About these data: all values are estimated by a machine-learned model of the named method and are neither calculated nor measured. Some random noise has been added.

Question: For the H interstitial at the buried interface of Mo₃P-covered Si(111) (remark: an idealized interface), what is the segregation energy in ML-predicted r²SCAN? Answer: -0.8 eV.
For a system consisting of O_i-Mo_i in AlN, the ML-predicted HSE06 binding energy (positive if they attract) (between neutral defects) is about 5.0 eV.
For the binding energy of the complex (neutral pair from neutral constituents, positive = bound) of interstitial Li next to interstitial Mn in diamond cubic Si (Fd-3m), ML-predicted HSE06 yields about 0.7 eV.
The predicted interfacial segregation energy (energy at the preferred interface site, taking the semiconductor interior as zero) for the H interstitial at an interface site in the amorphous Y₀.₈Sr₀.₂O₁.₄/Si(001) stack (remark: an idealized interface; a learned potential made the glass), using ML-predicted r²SCAN, is -0.5 eV.
The energy of segregation (dopant at the optimal interface site minus dopant in the semiconductor) obtained with ML-predicted r²SCAN for an interstitial Na atom at the plane of contact between La₂Ni₃ (relaxed from COD 1540869) and Ge(110) (remark: an idealized interface) is about -0.5 eV.
Modelling the defect in diamond-cubic Ge (Fd-3m, No. 227) made by adding one Hf atom in an interstitial position to the Si2V cluster with ML-predicted HSE06, one finds that the incremental binding energy (separate cluster and interstitial minus the combined complex, all neutral) is 3.7 eV.
This section concerns interstitial Pd at the CoSi/Ge(111) interface (remark: an idealized interface), whose segregation energy (final minus initial energy as the dopant leaves the semiconductor interior for the best interface site) in ML-predicted r²SCAN is about -1.1 eV.
With ML-predicted HSE06, the interstitial binding energy (relative to the existing neutral cluster and a distant neutral interstitial, positive if bound) for diamond-cubic Ge (Fd-3m, no. 227) containing an extra Na atom between lattice sites attached to a vacancy with three S on neighbouring lattice sites is 2.3 eV.
For the Tl(0001)/W₂C(111) junction incorporating a sheet density of 1.2e15 Mn atoms per cm² (remark: not checked against measurements), ML-predicted r²SCAN gives the interfacial work of separation as about 1.99 J m⁻².
The value we adopt for the ML-predicted HSE06 association energy for neutral defects (> 0 is attractive) of the aluminum-tantalum pair (Al_Si–Ta_Si) in Si-I is 1.1 eV.
Turning to an interface holding 12.9 S atoms per square nanometre between Y(0001) and Ta₂C(01-11) (remark: not checked against measurements), the ML-predicted r²SCAN relaxed separation energy per unit area amounts to 1.5 J m⁻².
What does ML-predicted r2SCAN+rVV10 give for the relaxed work of separation (cost per unit area of detaching the film, with the impurity on the more favourable face) of the Ga(010)/Nb₂O₅(111) interface after the addition of H impurities at 6.0e14 cm⁻² (remark: this method failed a lab check: a work of adhesion's change between two substrates)? 0.6 J m⁻².
The predicted pair binding energy for neutral pair from neutral constituents (energy released on pairing) for the Cu-Li pair (Cu_{Ge}–Li_{Ge}) in diamond-cubic Ge, using ML-predicted HSE06, is 1.4 eV.
With the ML-predicted HSE06 functional, the binding energy (positive if they attract) (between neutral defects) for a pair made of an Au interstitial defect and a Na interstitial defect in β-Si3N4 works out to 3.3 eV.
What does ML-predicted HSE06 give for the total binding energy (fully separated minus clustered, neutral charge states throughout) of the AlGa3V complex in Si-I? about 4.8 eV.
Result for a defect pair of a Te-on-O substitution and a Fe interstitial in cassiterite (tin dioxide), ML-predicted HSE06 level, pair binding energy (positive if bound) for neutral defects: 0.15 eV.
